Properties predicted by machine learning (not calculations)

Formula	Symmetry	System	Theory	Specific surface energy [J m-2]
Sm2Pd2Pb	P4/mbm, tetragonal	(310) facet	ML-r2SCAN	1.09
Ba8La15ScTe32	R-3m, rhombohedral	(01-15) facet	ML-r2SCAN	0.45
RuGe32Si31	P-43m, cubic	(110) facet	ML-r2SCAN	1.42
CaHfO	Cm, monoclinic	(100) facet	ML-r2SCAN	0.86
ZnHfN2	R-3m	(10-17) surface	ML-r2SCAN	1.32
Ti20Si5B32	P-62m, hexagonal	(11-21) facet	ML-r2SCAN	2.94
LaYPoPbN4O	P-1, triclinic	(1-10) facet	ML-PBEsol	0.58
Nb5O4(AsO4)2	C2/m, monoclinic	(20-1) facet	ML-r2SCAN	0.44